Rough figures, taken from calculations and perturbed at random

Q: What does approximate HSE06 give for Al(Si)-Sn(Si) in diamond cubic Si in Fd3̄m (remark: Al_Si–Sn_Si(+1) may not be converged; Al_Si–Sn_Si(0) may not be converged; at or just beyond a band edge in HSE06)?
A: The E(1+/0) - E_VBM is -0.22 eV.

Q: What does approximate HSE06 give for C(N)-Mn(Ga) in hexagonal GaN?
A: The acceptor ionization energy (0/1-) is 1.37 eV.

Q: What does approximate HSE06 give for C on O's site next to interstitial Cu in α-quartz SiO2 in P3221 (remark: the host may rearrange around C_O–Cu_i(-3); C_O–Cu_i(-3) may not be converged)?
A: The E(1-/3-) - E_VBM is 7.27 eV.

Task: estimate the approximate HSE06 result for Ti on Al's site next to Zn on Al's site in wurtzite AlN in P63mc (remark: at or just beyond a band edge in HSE06).
Answer: E(1-/2-) - E_VBM 5.44 eV

Q: What does approximate HSE06 give for Ag on Cd's site next to a vacancy of Te in zinc-blende CdTe in F-43m?
A: The E(1+/1-) - E_VBM is 1.69 eV.

Q: What does approximate HSE06 give for C(O)-Hf(Al) in α-Al₂O₃ in R3̄c?
A: The acceptor ionization energy (0/1-) is 4.39 eV.

Q: What does approximate HSE06 give for vanadium (V, which isn't a vacancy) on Si's site next to a vacancy of Si in 4H-SiC in P63mc (remark: vanadium_Si–v_Si can rearrange into a lower defect)?
A: The E(2-/3-) - E_VBM is 3.03 eV.

Task: estimate the approximate HSE06 result for Ti(Hf)-v(O) in polar orthorhombic HfO₂ in Pca2₁.
Answer: E(2+/1+) - E_VBM 3.76 eV

Q: What does approximate HSE06 give for Be(C)-v(C) in C in Fd3̄m?
A: The E(1-/2-) - E_VBM is 2.33 eV.

Q: What does approximate HSE06 give for v(O)-v(O) in wurtzite BeO?
A: The E(2+/1+) - E_VBM is 4.33 eV.

Q: What does approximate HSE06 give for Ta(Hf)-Y(Zr) in ordered Hf₀.₅Zr₀.₅O₂ in Pc (atomically ordered alloy)?
A: The E(1+/0) - E_VBM is 0.31 eV.

Q: What does approximate HSE06 give for Ca(Ga)-Sn(Ga) in monoclinic Ga₂O₃?
A: The E(1+/0) - E_VBM is 0.28 eV.

Q: What does approximate HSE06 give for interstitial F in InGaZnO4 in P2/m (an ordered alloy) (remark: F_i can rearrange into a lower defect)?
A: The acceptor ionization energy (0/1-) is 0.99 eV.

Task: estimate the approximate HSE06 result for Al(Si)-Si(N) in beta-Si₃N₄ in P6₃/m.
Answer: E(0/2-) - E_VBM 4.04 eV

Q: What does approximate HSE06 give for B(N)-N(B) in h-BN in P6₃/mmc?
A: The E(0/2-) - E_VBM is 3.13 eV.

Task: estimate the approximate HSE06 result for F(O)-N(O) in MgO (magnesium oxide) in Fm3̄m (remark: F_O–N_O(+4) may not be converged).
Answer: E(4+/2+) - E_VBM 0.28 eV

Task: estimate the approximate HSE06 result for In on Zn's site next to a vacancy of Zn in wurtzite ZnO in P63mc.
Answer: E(1+/0) - E_VBM -0.04 eV

Task: estimate the approximate HSE06 result for a vacancy of In next to interstitial F in bixbyite In2O3 in Ia-3 (remark: v_In–F_i(-2) can rearrange into a lower defect; the host may rearrange around v_In–F_i(-2); v_In–F_i(-4) may not be converged; v_In–F_i can rearrange into a lower defect; at or just beyond a band edge in HSE06).
Answer: E(2-/4-) - E_VBM 2.12 eV

Task: estimate the approximate HSE06 result for As(Si)-P(Si) in zinc-blende Si₀.₅Ge₀.₅ in F4̄3m (atomically ordered alloy) (remark: As_Si–P_Si(+1) can rearrange into a lower defect; As_Si–P_Si can rearrange into a lower defect).
Answer: E(2+/1+) - E_VBM 0.82 eV